Machine-learning estimates, not calculations

film of body-centered cubic W(100) on cubic LuRh₂(100) | ML-r²SCAN+rVV10 | work of separation: 5.33 J/m²
film of cubic ScPt₃(100) on hexagonal Ta₂GaC(0001) | ML-r²SCAN+rVV10 | work of separation: 6.1 J/m²
film of tetragonal BaTiO₃(100) on monoclinic ZnAs₂(100) | ML-r²SCAN+rVV10 | work of separation: 0.56 J/m²
film of tetragonal Hf₃Si₂(100) on hexagonal AlB₂(0001) | ML-r²SCAN+rVV10 | work of separation: 3.79 J/m²
film of tetragonal BaO₂(110) on orthorhombic Ba₂ZnSb₂(110) | ML-r²SCAN+rVV10 | work of separation: 0.51 J/m²
film of tetragonal FePd(001) on orthorhombic AlO₂H(100) | ML-r²SCAN+rVV10 (remark: this method failed a lab check: work of separation) | work of separation: 0.83 J/m²
film of monoclinic MgWO₄(110) on orthorhombic Ca₂Si(001) | ML-r²SCAN+rVV10 | work of separation: 1.63 J/m²
Ru(0001) on a BaF₂(111) (fluorite structure) substrate | ML-r²SCAN+rVV10 (remark: this method failed a lab check: a work of adhesion's change between two substrates) | work of separation: 0.64 J/m²
R-3m GeSb2Te4(0001) on I-42m Cu2ZnGeS4(001) | ML-r²SCAN+rVV10 | work of separation: 0.45 J/m²
film of orthorhombic CaTi₂O₄(010) on tetragonal WSi₂(101) | ML-r²SCAN+rVV10 | work of separation: 2.12 J/m²
film of hexagonal Zr(101̄1) on tetragonal Ta₅Si₃(110) | ML-r²SCAN+rVV10 | work of separation: 4.03 J/m²
film of A15 W(111) on rhombohedral Bi₂Te₂S(0001) | ML-r²SCAN+rVV10 (remark: this method failed a lab check: work of separation) | work of separation: 2.54 J/m²
I4/m Zr5Te4(100) on P-43m Cu3TaS4(110) | ML-r²SCAN+rVV10 (remark: this method failed a lab check: work of separation) | work of separation: 0.69 J/m²
film of cubic Rb₂O(111) on rhombohedral RbHoS₂(0001) | ML-r²SCAN+rVV10 | work of separation: 0.6 J/m²
P63/mcm Sc5Ge3(10-10) on Pm-3m CoAl(110) | ML-r²SCAN+rVV10 | work of separation: 3.38 J/m²
film of cubic TiIr₃(100) on cubic LaRu₂(100) | ML-r²SCAN+rVV10 | work of separation: 4.69 J/m²
CoAl(110) on a C(111) (diamond structure) substrate | ML-r²SCAN+rVV10 (remark: this method failed its lab check) | work of separation: 1.76 J/m²
film of half-Heusler YPtSb(100) on cubic KCl(100) | ML-r²SCAN+rVV10 | work of separation: 0.57 J/m²
film of tetragonal CuAl₂(211) on orthorhombic ZrGe₂(001) | ML-r²SCAN+rVV10 | work of separation: 2.09 J/m²
R-3m PtCoO2(0001) on P-3m1 CaI2(0001) | ML-r²SCAN+rVV10 (remark: this method failed a lab check: work of separation) | work of separation: 1.16 J/m²
Fm-3m SnTe(100) on P42/nmc ZrO2(001) | ML-r²SCAN+rVV10 | work of separation: 0.4 J/m²
Fe(110) on a TaN-terminated Ta₂N(112̄1) (ε-Fe2N structure) substrate | ML-r²SCAN+rVV10 (remark: this method has passed no lab check, and failed one on pairs that react) | work of separation: 4.19 J/m²
film of TiO₂(110) (P4₂/mnm) on hexagonal MnTe(101̄0) | ML-r²SCAN+rVV10 | work of separation: 0.73 J/m²
Pm-3n W(100) on Pnma Sb2S3(100) | ML-r²SCAN+rVV10 (remark: this method failed a lab check: work of separation) | work of separation: 2.87 J/m²
film of hexagonal Ta₅N₆(0001) on antifluorite K₂S(111) | ML-r²SCAN+rVV10 (remark: this method failed a lab check: work of separation) | work of separation: 1.99 J/m²
Ir(001) on an YVO₄(110) (zircon structure) substrate | ML-r²SCAN+rVV10 (remark: this method failed a lab check: a work of adhesion's change between two substrates) | work of separation: 1.31 J/m²
film of hexagonal NbSe₂(0001) on rhombohedral perovskite CsGeI₃(112̄0) | ML-r²SCAN+rVV10 (remark: this method failed a lab check: work of separation) | work of separation: 0.18 J/m²
film of cubic TiC(100) on tetragonal Zr₂Ni(101) | ML-r²SCAN+rVV10 | work of separation: 2.8 J/m²
film of orthorhombic Ti₃B₄(001) on α-Ga(111) | ML-r²SCAN+rVV10 | work of separation: 3.05 J/m²
film of CrSi2-type TaGe₂(0001) on cubic LiZn(111) | ML-r²SCAN+rVV10 | work of separation: 1.73 J/m²
film of hexagonal TaB₂(101̄1) on cubic perovskite RbCaF₃(100) | ML-r²SCAN+rVV10 (remark: this method failed a lab check: work of separation) | work of separation: 0.96 J/m²
Pm-3m Cu3Au(110) on P63/mmc Pt2B(0001) | ML-r²SCAN+rVV10 | work of separation: 3.62 J/m²